Approximate values from a learned model for real and hypothetical materials (not calculations).

[ML-r2SCAN meta-GGA] HfTi6N7 (R-3): shear modulus = 191 GPa
[ML-r2SCAN+rVV10] LiBa₃Pb₃ (C2/m): shear modulus = 16.7 GPa
[ML-r2SCAN meta-GGA] Sc6AgIn3 (P21/m): shear modulus = 34.4 GPa
[ML-r2SCAN meta-GGA] LiZnSb (F4̄3m): shear modulus = 33.8 GPa
[ML-r2SCAN+rVV10] Ag₂MgSnS₄ (P4̄): shear modulus = 13.6 GPa
[ML-r2SCAN meta-GGA] Sr₂Pd₄ZnSn₃ (Pmmn): shear modulus = 17.8 GPa
[ML-r2SCAN meta-GGA] Zr₂₆N₂₇ (Fm3̄m): shear modulus = 162 GPa
[ML-r2SCAN meta-GGA] LaIr₂B₄ (Immm): shear modulus = 125 GPa